Approximate values from a learned model for materials that may not exist (not calculations):

When Cu₄In₆Ti₂RaSe₈S₇ in I4̄2m, #121 (temperature: 300 K) is calculated with ML-DFT-r2SCAN, the lattice thermal diffusivity is 0.69 mm²/s.

We ran ML-r2SCAN+rVV10 on aluminium monosulfide (AlS) in P6̄m2, #187 (temperature: 300 K) and found that its lattice thermal diffusivity is 20.3 mm²/s.

When Sr₅P₄O₁₅ in P3̄c1, #165 (temperature: 300 K) is calculated with ML-DFT-r2SCAN, the lattice thermal diffusivity is 0.47 mm²/s.

We ran ML-r2SCAN+rVV10 on Ag₃ZrYTe₄O in Cmm2, #35 (temperature: 300 K) and found that its lattice thermal diffusivity is 0.40 mm²/s.

When CaPd₂ZnO₆ in Cmmm, #65 (temperature: 300 K) is calculated with ML-DFT-r2SCAN, the lattice thermal diffusivity is 4.1 mm²/s.

We ran ML-r2SCAN+U on WMgSmNaO₆ in P2₁, #4 (temperature: 300 K) and found that its lattice thermal diffusivity is 1.47 mm²/s.

We ran ML-DFT-r2SCAN on Be₂MgTe₃ in Cc, #9 (temperature: 300 K) and found that its lattice thermal diffusivity is 11.6 mm²/s.

When MoZrO₅ in C2/c, #15 (temperature: 300 K) is calculated with ML-DFT-r2SCAN, the lattice thermal diffusivity is 1.03 mm²/s.